Machine-learning estimates, not calculations

At the surrogate r2SCAN+rVV10 level, Fd-3m LuRh2(110) on P63/mmc MnBi(10-10) shows a work of separation of 2.6 J/m².

At the surrogate r2SCAN+rVV10 level, Ti(10-11) on NbAs(001) shows a work of separation of 4.51 J/m².

According to surrogate r2SCAN+rVV10, P63/mmc Nb2AlC(0001) on P63/mmc AuSn(10-10) has a work of separation of 3.06 J/m².

At the surrogate r2SCAN+rVV10 level, PbF4(001) on Cs2O(0001) shows a work of separation of 1.4 J/m².

According to surrogate r2SCAN+rVV10, Pd2B(010) on ZrPtGe(001) has a work of separation of 2.9 J/m².

At the surrogate r2SCAN+rVV10 level, Hf2Ge(211) on Cr(100) shows a work of separation of 2.97 J/m².

According to surrogate r2SCAN+rVV10, Fm-3m Co2FeAl(100) on I4/mmm Th2N2Te(102) (remark: this method failed a lab check: work of separation) has a work of separation of 1.64 J/m².

According to surrogate r2SCAN+rVV10, R-3m RbSmS2(0001) on P-3m1 SrMg2N2(0001) has a work of separation of 0.21 J/m².